Estimates for ideal, clean interfaces

At the surrogate r²SCAN+rVV10 level, Ru₅Si₃(110) (Pbam) on a zinc silicon arsenide (110) (I4̄2d) substrate (remark: this method failed a lab check: work of separation) shows a work of separation per unit area of 2.83 J/m2. According to surrogate r²SCAN+rVV10, osmium(101̄1) (P6₃/mmc) on a palladium monosilicide (101) (Pnma) substrate has a work of separation per unit area of 4.29 J/m2.